Estimates for ideal, clean interfaces

ML-r²SCAN+rVV10 gives P4/mmm MnPd(101) on Pnma Sb2Se3(101) (remark: this method failed a lab check: work of separation) a work of separation of 1.8 J/m2.

ML-r²SCAN+rVV10 gives Cmcm HfGe2(001) on Cmcm CaTi2O4(001) a work of separation of 1.3 J/m2.

ML-r²SCAN+rVV10 predicts that PdCu3(100) on tetragonal HfO2(001) (remark: this method failed a lab check: work of separation) has a work of separation of 1.2 J/m2.

ML-r²SCAN+rVV10 predicts that InAs(110) on CuScS2(11-20) has a work of separation of 0.6 J/m2.

ML-r²SCAN+rVV10 gives Pm-3m Ti3InN(100) on F-43m InP(100) (remark: this method failed a lab check: work of separation) a work of separation of 3.4 J/m2.

ML-r²SCAN+rVV10 gives TbZn(100) on Mo2C(111) a work of separation of 3.9 J/m2.

ML-r²SCAN+rVV10 gives ZnTe(111)A on KSmS2(0001) a work of separation of 0.3 J/m2.

ML-r²SCAN+rVV10 predicts that LaRh(010) on Ni(100) has a work of separation of 2.8 J/m2.